# Surrogate-model predictions for possibly hypothetical materials

Compound & Space group & Theory & Remark & Result \\
\hline
ThO₂(111) [Fm-3m]/GaAs(110) [F-43m] & - & ML-r²SCAN+rVV10 & this method failed a lab check & work of separation 0.94 J/m² \\
Sb3Ge & P-4m2 & ML-r2SCAN meta-GGA & - & mean linear thermal expansion at 300 K 10.8 ppm/K \\
melt-quenched amorphous Ga₀.₂₆Si₀.₀₄Sb₀.₆₃Te₀.₀₇ & - & ML-r2SCAN meta-GGA & a learned potential made the glass & static dielectric constant 27.6 \\
tetragonal Cs1 H4 N2 O2 P1 & P4₃2₁2, tetragonal & ML-r2SCAN meta-GGA & - & shear modulus 11.4 GPa \\
tetragonal B1 Ba2 Pd8 Sb4 & P4/nmm, tetragonal & ML-r2SCAN meta-GGA & - & plasma frequency 3.56 eV \\
orthorhombic Hf3 N2(105) surface & Immm, orthorhombic & ML-r²SCAN+rVV10 & - & surface energy 2.17 J/m2 \\
rhombohedral Hf1 V8 Zr3 & R3m, rhombohedral & ML-r2SCAN meta-GGA & - & plasma frequency 2.57 eV \\
amorphous C63Si17H16O4 at 2.405 g/cm³ & - & ML-r²SCAN+rVV10 & a learned potential made the glass & formation energy 0.17 eV/atom \\